* NiAl (110)/Mg3Sb2 (0001) interface, lattice match 2: ML-r2SCAN+rVV10 (remark: this method failed a lab check) work of separation 1.26 J m⁻²
* Ag1 F2 Rb1 (P4/mmm): ML-HSE06 with spin-orbit coupling where it matters, averaged at 300 K, over all directions HSE06 mean hole effective mass m_h* 1.15 m_e
* ordered Mg2In1.5Ga0.5Se5 (P21): ML-HSE06 with spin-orbit coupling where it matters, over all directions average electron effective mass 0.235 m_e
* La5Y3O12 (I212121): ML-HSE high-frequency relative permittivity 3.69
* Co1 F48 Ge3 O8 (C2/m): ML-r2SCAN+rVV10 modulus of elasticity in shear 5.9 GPa
* Pt1 Ru5 Y6 (Immm): ML-r2SCAN, quasi-harmonic to first order mean linear thermal expansion coefficient at 300 K from r2SCAN 8.7 10⁻⁶/K
* Gd2 Ni1 Rb1 Se2 Te2 (P3m1), neutral vacant tellurium site, tellurium chemical potential at its upper limit: ML-r2SCAN+rVV10 formation energy 2.75 eV
* Ge1 Se4 Th1 (P21/c): ML-GGA-PBEsol incompressibility 47.1 GPa
* F8 Mo1 S1 (C2/c): ML-HSE predicted E_g 3.05 eV
* KYS2 (R-3m): ML-r²SCAN electronic part of the relative permittivity at the r²SCAN level 4.45
* Sr(IO3)2·H2O (C2/c): ML-r2SCANh formation energy from the elements -1.05 eV per atom
* a-As0.17P0.2Te0.58Se0.05: ML-r2SCAN with HSE06's shift (remark: a learned potential made the glass; this method failed a lab check) predicted Tauc gap energy E_T 0.64 eV